Estimated by a model fitted to DFT

rhombohedral BiAlO<sub>3</sub>(11-20) covered by hexagonal tantalum diboride (10-11)
functional: ML-r2SCAN+rVV10
remark: this method failed a lab check: work of separation
ideal work of separation (W<sub>sep</sub>): 1.93 J/m²

cubic lithium iodide (100) covered by trigonal titanium diselenide (0001)
functional: ML-r2SCAN+rVV10
remark: this method failed a lab check: work of separation
ideal work of separation (W<sub>sep</sub>): 0.24 J/m²

P42/mnm V8N(110) on P63/mmc MoTe2(0001)
functional: ML-r2SCAN+rVV10
remark: this method failed a lab check: work of separation
ideal work of separation (W<sub>sep</sub>): 1.68 J/m²

hexagonal tungsten carbide (10-10) covered by tetragonal tantalum tetratelluride (110)
functional: ML-r2SCAN+rVV10
ideal work of separation (W<sub>sep</sub>): 0.85 J/m²

hexagonal Zr<sub>3</sub>Al<sub>3</sub>C<sub>5</sub>(0001) covered by trigonal Co<sub>2</sub>AlSi<sub>2</sub>(0001)
functional: ML-r2SCAN+rVV10
ideal work of separation (W<sub>sep</sub>): 2.47 J/m²

Cmce Ga(100) on R-3m KErS2(10-14)
functional: ML-r2SCAN+rVV10
remark: this method failed a lab check: work of separation
ideal work of separation (W<sub>sep</sub>): 0.67 J/m²

cubic cobalt(100) covered by tetragonal tantalum arsenide (103)
functional: ML-r2SCAN+rVV10
ideal work of separation (W<sub>sep</sub>): 2.91 J/m²

monoclinic Nb<sub>2</sub>Se<sub>3</sub>(10-1) covered by tetragonal Gd<sub>2</sub>BiO<sub>2</sub>(101)
functional: ML-r2SCAN+rVV10
ideal work of separation (W<sub>sep</sub>): 0.88 J/m²

rhombohedral titanium(III) oxide (11-20) covered by hexagonal copper(II) sulfide (0001)
functional: ML-r2SCAN+rVV10
ideal work of separation (W<sub>sep</sub>): 1.15 J/m²

tetragonal cadmium germanium arsenide (100) covered by hexagonal MgMoN<sub>2</sub>(10-12)
functional: ML-r2SCAN+rVV10
ideal work of separation (W<sub>sep</sub>): 1.15 J/m²

tetragonal iridium oxide (110) covered by hexagonal tungsten carbide (10-11)
functional: ML-r2SCAN+rVV10
ideal work of separation (W<sub>sep</sub>): 3.67 J/m²

cubic copper(100) covered by monoclinic tantalum triselenide (001)
functional: ML-r2SCAN+rVV10
ideal work of separation (W<sub>sep</sub>): 1.52 J/m²

potassium(110) on top of quartz-type silica(0001)
functional: ML-r2SCAN+rVV10
remark: this method failed a lab check: a work of adhesion's change between two substrates
separation work: 0.43 J/m²

rhombohedral Ba<sub>3</sub>P<sub>2</sub>O<sub>8</sub>(0001) covered by orthorhombic chromium tetraboride (001)
functional: ML-r2SCAN+rVV10
remark: this method failed a lab check: work of separation
ideal work of separation (W<sub>sep</sub>): 0.79 J/m²

hexagonal barium aluminate (0001) covered by trigonal tantalum hemicarbide (0001)
functional: ML-r2SCAN+rVV10
remark: this method failed a lab check: work of separation
ideal work of separation (W<sub>sep</sub>): 2.74 J/m²

tetragonal lanthanum oxyfluoride (101) covered by hexagonal Ti<sub>2</sub>GaN(0001)
functional: ML-r2SCAN+rVV10
remark: this method failed a lab check: work of separation
ideal work of separation (W<sub>sep</sub>): 1.37 J/m²